Estimated by a model fitted to DFT

compound & theory & remark & interfacial work of separation [J m-2] \\
\hline
Pm-3m NbIr3(111) on Ibam SiS2(100) & surrogate r²SCAN+rVV10 & this method failed a lab check: work of separation & 1.65 \\
Pm-3m TiRu(110) on Pnma Cr3C2(001) & surrogate r²SCAN+rVV10 & - & 5.07 \\
anti-ThCr2Si2-type Gd$_2$BiO$_2$ (001)/monoclinic TiO (20$\bar{1}$) junction & surrogate r²SCAN+rVV10 & - & 2.46 \\
rhombohedral RbSmSe$_2$ (10$\bar{1}$1)/cubic LaP (100) junction & surrogate r²SCAN+rVV10 & - & 0.45 \\
cubic Fe$_3$O$_4$ (100)/HfO$_2$ (010) [Pbca] junction & surrogate r²SCAN+rVV10 & this method failed a lab check: work of separation & 1.62 \\
monoclinic ScTaO$_4$ (110)/tetragonal GeO$_2$ (110) junction & surrogate r²SCAN+rVV10 & - & 0.98 \\
fcc Cu (111)/B1 NaI (100) junction & surrogate r²SCAN+rVV10 & this method failed a lab check: work of separation & 0.46 \\
chalcopyrite CuInTe$_2$ (110)/orthorhombic GeS (100) junction & surrogate r²SCAN+rVV10 & - & 0.26 \\
orthorhombic SrSn (010)/α-Al (110) junction & surrogate r²SCAN+rVV10 & - & 0.89 \\
Pnma NaMgF3(010) on Pa-3 FeS2(100) & surrogate r²SCAN+rVV10 & - & 0.62 \\
Pm-3m TiRe(111) on P-1 HfZrO4(001) [baddeleyite (001)] & surrogate r²SCAN+rVV10 & this method failed a lab check: work of separation & 2.58 \\
orthorhombic CaTi$_2$O$_4$ (010)/hexagonal Ru (10$\bar{1}$0) junction & surrogate r²SCAN+rVV10 & - & 2.9 \\